These calculated values have been blurred a little, so none is exact

A single Y atom replacing Hf and a vacant O site on neighbouring sites in polar orthorhombic HfO2 was studied in approximate HSE06, where its 0/-1 ionization level above the VBM equals 4.8 eV.
Within approximate HSE06, a complex of substitutional O on the C sublattice and interstitial O in 4H-SiC is found to have a binding energy of the complex formed via O_C(+2) + O_i(0) → O_C–O_i(+2) of 1.09 eV.